* BaLa$_{3}$Pd$_{4}$ (P4/mmm, tetragonal): ML-r2SCAN meta-GGA K$_{0}$ 59 GPa
* KCo$_{3}$P$_{4}$O$_{12}$ (Im-3, cubic): ML-r2SCAN meta-GGA K$_{0}$ 113 GPa